{"formula": "K2CaPuO6", "sg": "Fm-3m, cubic", "xc": "ML-r²SCAN shifted to the HSE06 gap+SOC", "photon energy at which the direct absorption coefficient reaches 10 μm⁻¹ [eV]": 3.19}